Approximate values from a learned model:

formula, method, remark, hole barrier from the first layer into the second [eV]
"KTaO₃/LaGa₀.₂₅Sc₀.₇₅O₃ heterostructure, (001) orientation, at the in-plane lattice constant of Ba₀.₅Pb₀.₅Zr₀.₅Sn₀.₅O₃", an ML model of a dielectric-dependent hybrid + SOC, this method failed a lab check, 0.1
"LaAl₀.₇₅Sc₀.₂₅O₃/KTa₀.₅Nb₀.₅O₃ heterostructure, (001) orientation, at the in-plane lattice constant of AgNbO₃", an ML model of a dielectric-dependent hybrid + SOC, this method failed a lab check, 0.1
"PbZr₀.₅Hf₀.₅O₃/Ba₀.₅Sr₀.₅Hf₀.₂₅Ti₀.₇₅O₃ heterostructure, (001) orientation, at the in-plane lattice constant of BaTiO₃", an ML model of a dielectric-dependent hybrid + SOC, this method failed a lab check, 0.7
Ba0.5Sr0.5Sn0.5Ge0.5O3/NaNbO3 on NaNbO3(001), an ML model of a dielectric-dependent hybrid + SOC, this method failed a lab check, 0.0
"AgTa₀.₅Nb₀.₅O₃/CaTiO₃ heterostructure, (001) orientation, at the in-plane lattice constant of SrTiO₃", an ML model of a dielectric-dependent hybrid + SOC, this method failed a lab check, 0.8
"PbSnO₃/LaScO₃ heterostructure, (001) orientation, at the in-plane lattice constant of LaInO₃", an ML model of a dielectric-dependent hybrid + SOC, this method failed a lab check, 0.5
"KTa₀.₅Nb₀.₅O₃/Ba₀.₅Pb₀.₅Hf₀.₂₅Ti₀.₇₅O₃ heterostructure, (001) orientation, at the in-plane lattice constant of BiAl₀.₂₅Sc₀.₇₅O₃", an ML model of a dielectric-dependent hybrid + SOC, this method failed a lab check, -0.8
"KNb₀.₇₅Sb₀.₂₅O₃/KNbO₃ heterostructure, (001) orientation, at the in-plane lattice constant of PrScO₃", an ML model of a dielectric-dependent hybrid + SOC, this method failed a lab check, -0.2
"β-AlGaO₃/β-Al₀.₅In₀.₂₅Ga₁.₂₅O₃ heterostructure, (2̄01) orientation, at the in-plane lattice constant of β-Al₀.₇₅Ga₁.₂₅O₃", an ML model of a dielectric-dependent hybrid + SOC, this method failed a lab check, -0.4
"β-Al₁.₂₅In₀.₅Ga₀.₂₅O₃/β-In₀.₂₅Ga₁.₇₅O₃ heterostructure, (001) orientation, at the in-plane lattice constant of β-Al₁.₂₅In₀.₂₅Ga₀.₅O₃", an ML model of a dielectric-dependent hybrid + SOC, this method failed a lab check, -0.1
"BaTiO₃/K₀.₅Ag₀.₅Nb₀.₂₅Sb₀.₇₅O₃ heterostructure, (001) orientation, at the in-plane lattice constant of SrTiO₃", an ML model of a dielectric-dependent hybrid + SOC, this method failed a lab check, 0.2
NaTa0.5Sb0.5O3/CaZrO3 on SrZrO3(001), an ML model of a dielectric-dependent hybrid + SOC, this method failed a lab check, 0.1